Estimated by a model fitted to DFT

formula, symmetry, case, functional, remark, result
monoclinic Ga2O3, -, Co interstitial beside Be in place of one Ga atom, ML-HSE06, shallow levels aren't counted, +2/+1 thermodynamic level (from VBM) 0.61 eV
zinc-blende InP, -, substitutional Al on the In sublattice paired with a Ge atom occupying an In site, estimated HSE06, -, equilibrium binding energy at the conduction band's bottom -0.06 eV
2H-MoS2, P63/mmc, Ag at a Mo site next to a N_i interstitial, ML-predicted HSE06, -, pair binding energy for a Fermi level at the valence band's top 0.69 eV
polar orthorhombic HfO2, -, Lu on Hf's site next to N on O's site, ML-predicted HSE06, shallow levels aren't counted, transition level above valence band (+2/+1) 1.79 eV
θ-Al2O3, -, Si substituting for Al immediately neighbouring a single C atom replacing Al, ML-estimated HSE06, -, reaction energy gain for C_Al(-1) + Si_Al(-1) → C_Al–Si_Al(-2) 1.79 eV
bixbyite In2O3, -, complex of Na replacing an In atom and a missing In atom, ML-predicted HSE06, shallow levels aren't counted, 0/-1 thermodynamic level (from VBM) 1.39 eV
quartz-type GeO2, -, nearest-neighbor pair of copper substituting for germanium and a carbon atom occupying a germanium site, ML-predicted HSE06, -, complex binding energy with E_F at mid-gap 0.83 eV
anatase TiO2, I41/amd, substitutional zinc on the titanium sublattice beside calcium replacing a titanium atom, ML-HSE06, shallow levels aren't counted, depth of the +1/0 level below the CBM 2.88 eV